crystal & symmetry & case & theory & remark & result \\
\hline
Al$_{0.48}$Ga$_{0.28}$Ti$_{0.21}$P$_{0.03}$O$_{1.635}$ glass & - & - & ML-DFT-r2SCAN & a learned potential made the glass & ε(0) 11.8 \\
orthorhombic Al$_3$Ca$_2$ & Immm, No. 71 & (1 2 1) slab & ML-DFT-r2SCAN & - & E$_{vac}$ − E$_F$ 3.36 eV \\
P4$_2$/mnm MoO$_2$(001) deposited on P6$_3$mc BeO(11$\bar{2}$0) & - & - & ML-r²SCAN+rVV10 with HSE06 band edges & this method failed a lab check & φ$_{Bn}$ 5.52 eV \\
GaS monolayer/ZrN(100) interface & - & - & ML-r²SCAN+rVV10 & - & unrelaxed W$_{sep}$ 1.45 J m⁻² \\